ML estimates for materials that may not exist (not simulated directly):

Formula; Space group; Functional; Average speed of sound [km/s]
SrBaF4; P21/c; ML-r2SCAN+U; 2.57
LaZrIr6; P4/mmm; ML-DFT (r2SCAN); 2.75
TcAl10; Fd-3m; ML-DFT (r2SCAN); 4.66
Ba2SmCu2GaO7; Ima2; ML-DFT (r2SCAN); 3.28